Surrogate-model predictions

ML-predicted r2SCAN+rVV10 predicts that KF(100) [Fm$\bar{3}$m] on top of ScPtSb(110) [F$\bar{4}$3m] has an interfacial work of separation of 0.61 J/m^2. ML-predicted r2SCAN+rVV10 predicts that the InSb (100)/K2PtCl6 (100) interface has an interfacial work of separation of 0.41 J/m^2. ML-predicted r2SCAN+rVV10 predicts that NbAu$_2$(10$\bar{1}$0) [P6/mmm] on top of Zr$_3$GeO$_8$(101) [I$\bar{4}$2m] (remark: this method failed a lab check: work of separation) has an interfacial work of separation of 2.98 J/m^2. ML-predicted r2SCAN+rVV10 gives Pd$_{13}$Te$_3$(100) [Fd$\bar{3}$m] on top of Nb$_3$B$_4$(001) [Immm] an interfacial work of separation of 4.97 J/m^2. ML-predicted r2SCAN+rVV10 gives CoGa(111) [Pm$\bar{3}$m] on top of BaZnO$_2$(10$\bar{1}$0) [P3$_1$21] (remark: this method failed a lab check: work of separation) an interfacial work of separation of 1.9 J/m^2. ML-predicted r2SCAN+rVV10 predicts that TaC(100) [Fm$\bar{3}$m] on top of Ag(111) [Fm$\bar{3}$m] has an interfacial work of separation of 1.72 J/m^2. ML-predicted r2SCAN+rVV10 gives TaB$_2$(10$\bar{1}$2) [P6/mmm] on top of HfN(100) [Fm$\bar{3}$m] an interfacial work of separation of 4.01 J/m^2. ML-predicted r2SCAN+rVV10 gives Fd-3m HfW2(111) on Fm-3m Ir(110) an interfacial work of separation of 6.22 J/m^2.